Q: What does ML-DFT-HSE06 give for N_{Si} in Os2Si3 [Pbcn] (remark: further charges may be stable)?
A: The transition level below conduction band (0/-1) is 0.52 eV.

Task: estimate the ML-r²SCAN with HSE06 band edges result for F_{Se} in ZnRbSe [P2_1/c] (remark: further charges may be stable).
Answer: transition level below conduction band (0/-1) 0.61 eV

Q: What does ML-DFT-HSE06 give for N_{Se} in BeSe [F-43m] (remark: further charges may be stable)?
A: The transition level below conduction band (0/-1) is 3.34 eV.

Q: What does ML-DD-RSH-CAM give for Vac_{H} in Rb4Mg3H10 [Cmce] (remark: further charges may be stable)?
A: The transition level below conduction band (0/-1) is 0.92 eV.